Hf5CuAg3Sn (P3m1) / ML-r2SCAN / wavelength (dip in reflectance) 465 nm
Pd2Ru2PtRh3 (P4/mmm, tetragonal) / ML-r2SCAN / wavelength (dip in reflectance) 414 nm
Ti2SbBi (P63/mmc) / ML-r2SCAN / wavelength (dip in reflectance) 565 nm
Ti4GaAuC2 (P-6m2, hexagonal) / ML-r2SCAN / wavelength (dip in reflectance) 580 nm
Ta6O13 (C2/m, monoclinic) / ML-r2SCAN+U / wavelength (dip in reflectance) 467 nm
PdSi2Al8 (Immm, orthorhombic) / ML-r2SCAN / wavelength (dip in reflectance) 601 nm
La4Y2Ge3Pt9 (P63/mmc) / ML-r2SCAN / wavelength (dip in reflectance) 473 nm
Nb2VCo2MoPt2 (C2/c, monoclinic) / ML-r2SCAN / wavelength (dip in reflectance) 516 nm